Wherever a method is named below, the value is a machine-learned estimate of what it would give, not a calculation or measurement. Some random noise has been added.

Density functional theory with ML-estimated r2SCAN+rVV10 puts the work of separation (relaxed, with the impurity staying on whichever surface gives the lower energy) for a film of Ag(001) on rock salt-type TiC(001) with an amount of F equivalent to 0.89 ML at the interface (remark: this method has passed no lab check, and failed one on pairs that react) at 1.29 J/m².
For reference, the ML-estimated HSE06 stepwise interstitial binding energy for the C interstitial attached to a dopant-vacancy complex of composition P2V in silicon (remark: all defects neutral) is 3.66 eV.
We report the ML-estimated r2SCAN relaxed separation work (lower of the values for leaving the impurity on the film or on the substrate) for an interface holding H impurities at 1.1e15 cm⁻² between Pb(001) and NiSi(011) (MnP structure) (remark: not checked against measurements) as about 0.10 J/m².
At the ML-estimated HSE06 level, the complex binding energy (sum of the two neutral formation energies minus that of the neutral pair) for the nearest-neighbour pair of B at an interstitial site and an extra Ta atom between lattice sites in SiGe is about 2.0 eV.
As for Ge substituting for Si at an interface site in the PdGa/Si(001) stack (remark: an idealized interface), the dopant segregation energy (positive if the dopant prefers the semiconductor interior to every interface site) with ML-estimated r2SCAN comes out at -0.06 eV.
Our ML-estimated HSE06 estimate of the binding energy (drop in energy from two distant neutral defects to one neutral pair) for one H atom in place of a host Ge atom and a single Co interstitial side by side in germanium is about 2.4 eV.
For the 1NN complex of the Co interstitial with one Cl atom in an interstitial position in zinc-blende ZnSe, the pair binding energy (neutral charge states, negative if unbound) at the ML-estimated HSE06 level of theory is about 2.21 eV.
Checked the ML-estimated HSE06 binding energy (separated minus paired, all defects neutral) for H occupying one N site adjacent to Ge on the B sublattice in BN (P63/mmc) and got about 6.6 eV.
